Properties predicted by machine learning for materials that may not exist

* Fr₂Rb₂MnFeSe₄ [#119]: ML-r2SCAN+rVV10 hole mass 6.9 m_e